ML estimates for materials that may not exist.

Within ML-r2SCAN with HSE06 band edges, Al incorporated on the Ge sublattice in ZrCaGeO<sub>5</sub> [#2] (remark: further charges may be stable) is found to have a charge-state transition level (0/−1) referenced to the VBM of 1.30 eV.
Within ML-r2SCAN+rVV10 with HSE06 band edges, a RbSmSe<sub>2</sub> (10-11)/boron phosphide (110) stack (remark: 4f levels left out) is found to have a valence band discontinuity ΔE<sub>v</sub> (positive if higher in RbSmSe<sub>2</sub>) of -0.29 eV.
The (210) facet of Cs<sub>4</sub>SiTe<sub>4</sub> [#215] was studied in ML-r2SCAN+rVV10, where its γ<sub>surf</sub> equals 0.24 J/m^2.
Hf15Nb3Re2W14C28 [Pmm2] was studied in ML-r2SCAN meta-GGA, where its K<sub>0</sub> equals 304 GPa.
Within ML-r2SCAN meta-GGA, AgMgC<sub>2</sub>O<sub>6</sub> [#2] is found to have a m<sub>h</sub>* of 5.2 m0.
Sc<sub>3</sub>Hf<sub>2</sub>C<sub>6</sub>N<sub>10</sub> [#187] was studied in ML-r2SCAN, from the Fermi surface, where its average plasma frequency ω<sub>p</sub> equals 1.72 eV.
Ba30La3In2AgAs6Se29 [I-42d] was studied in ML-HSE06 hybrid DFT, where its predicted E<sub>gap</sub> equals 1.74 eV.
Within ML-HSE06+D3, RbLiZn3Al2Te7 [P2221] is found to have a predicted E<sub>gap</sub> of 2.26 eV.
Within ML-r2SCAN with HSE06 band edges, N incorporated on the O sublattice in YLa<sub>3</sub>O<sub>6</sub> [#148] (remark: further charges may be stable) is found to have a charge-state transition level (+1/0) referenced to the VBM of 1.71 eV.
gallium arsenide (110) on a germanium selenide (001) substrate was studied in ML-r2SCAN+rVV10 (remark: this method failed a lab check), where its separation work equals 0.46 J/m^2.
The (111) surface of TaLiB3 [Cmcm] was studied in ML-r2SCAN meta-GGA, where its workfunction equals 3.85 eV.
Within ML-r2SCAN with HSE06 band edges, Ta incorporated on the Zr sublattice in ZrHf<sub>7</sub>O<sub>16</sub> [#2] (remark: further charges may be stable) is found to have a charge-state transition level (0/−1) referenced to the VBM of 4.85 eV.
PbMgAg<sub>2</sub>Cl<sub>6</sub> [#225] was studied in ML-r2SCAN+rVV10, where its E<sub>f</sub> equals -1.30 eV atom⁻¹.
glassy As<sub>0.3</sub>Te<sub>0.07</sub>Se<sub>0.33</sub>S<sub>0.3</sub> was studied in an ML model of a learned potential, where its ρ<sub>mass</sub> equals 3.77 g/cc.
an aluminum antimonide/AlGaSb (62.5% Al) heterostructure, coherently strained to (110)-oriented InAs was studied in ML-HSE06 with spin–orbit coupling (remark: this method failed a lab check), where its valence band discontinuity ΔE<sub>v</sub> (positive if higher in AlSb) equals -0.17 eV.
Pnnm FeAs2(010) on P3221 SnO2(01-11) was studied in ML-r2SCAN+rVV10 with HSE06 band edges, where its valence band discontinuity ΔE<sub>v</sub> (positive if higher in FeAs<sub>2</sub>) equals 2.19 eV.
Within ML-r2SCAN meta-GGA, the (101) facet of ZrPb<sub>2</sub>F<sub>8</sub> [#62] is found to have an ionization potential of 7.77 eV.
Zn on Mg's site in MgB2GeAs4 [I-42m] was studied in ML-r2SCAN+rVV10 with HSE06 band edges (remark: further charges may be stable), where its charge-state transition level (0/−1) referenced to the VBM equals 1.30 eV.
Within ML-r2SCAN meta-GGA, Sn<sub>2</sub>TeSe [#26] is found to have a m<sub>h</sub>* of 0.296 m0.
Within ML-r2SCAN meta-GGA, largely disordered Hf<sub>3</sub>Ni on top of a-HfO<sub>2</sub> (remark: a learned potential made the glass) is found to have an unrelaxed W<sub>sep</sub> of 4.12 J/m^2.
The (02-21) facet of Ca<sub>3</sub>MgS<sub>4</sub> [#166] was studied in ML-r2SCAN+rVV10, where its ionization potential equals 5.15 eV.
A neutral vacancy on the Fe sublattice in TiFe<sub>3</sub> [#225] (Fe-rich conditions) was studied in ML-r2SCAN meta-GGA, where its formation energy E<sub>f</sub> equals 1.58 eV.
Within ML-HSE06 hybrid DFT, the (1-10) facet of Ca(H<sub>2</sub>PO<sub>4</sub>)<sub>2</sub>·H<sub>2</sub>O [#2] (from the bulk band edges) is found to have an ionization potential of 8.59 eV.
bilayer CuSe2F was studied in ML-r2SCAN+rVV10 (remark: this method failed a lab check), where its interfacial work of separation equals 0.341 J/m^2.